Note: every value here is a machine-learned estimate of the named method's result; none was calculated or measured. Some random noise has been added.

In estimated r2SCAN+rVV10, the relaxed adhesion energy (work per area to split the interface, minimized over which surface keeps the impurity) associated with the In(101)/NiSi2(110) junction incorporating 9.8e14 carbon atoms per square centimetre (remark: this method has passed no lab check, and failed one on pairs that react) is 1.01 J m⁻².
Q: What is the estimated r²SCAN interfacial work of separation (both surfaces relaxed, impurity retained by the one that binds it more strongly) for Au(111) bonded to TiN(110) with 0.90 ML of aluminum in between (remark: not checked against measurements)? A: 2.6 J m⁻².
The estimated r2SCAN+rVV10 data give the work of separation (relaxed, with the impurity staying on whichever surface gives the lower energy) for the CuPd(110)/VN(001) boundary decorated with carbon impurities at 2.7e14 cm⁻² (remark: this method has passed no lab check, and failed one on pairs that react) as about 1.9 J m⁻².
For the Re(0001)-on-Mo2N(001) interface carrying a sheet density of 7.8e14 magnesium atoms per cm² (remark: this method has passed no lab check, and failed one on pairs that react), we find the estimated r2SCAN+rVV10 relaxed work of separation to be 2.5 J m⁻².
Turning to the Ir(111)/baddeleyite-structured ZrO2(001) interface with 9.9 atoms of chlorine per square nanometre (remark: not checked against measurements), the estimated r²SCAN relaxed interfacial work of separation amounts to 0.05 J m⁻².
The estimated r2SCAN+rVV10 prediction for the relaxed adhesion energy (work per area to split the interface, minimized over which surface keeps the impurity) of the Y(0001)-on-tetragonal zirconia-structured ZrO2(001) interface carrying carbon at 10.6 atoms per nm² (remark: this method failed a lab check: a work of adhesion's change between two substrates) is about 1.5 J m⁻².
Our estimated r²SCAN estimate of the interfacial work of separation (both surfaces relaxed, impurity retained by the one that binds it more strongly) for Pd(111) in contact with MoC(10-10) across an interface containing boron impurities at 4.9e14 cm⁻² (remark: not checked against measurements) is 2.2 J m⁻².
The relaxed work of adhesion that estimated r2SCAN+rVV10 assigns to the La(001)/B-terminated TiB2(0001) interface with an amount of titanium equivalent to 0.71 ML (remark: this method has passed no lab check, and failed one on pairs that react) is 4.3 J m⁻².
For MgO(110) coated with Rh(111), with aluminum at 0.15 monolayer coverage at the boundary (remark: not checked against measurements), the impurity-modified work of separation expected from estimated r²SCAN is 2.49 J m⁻².
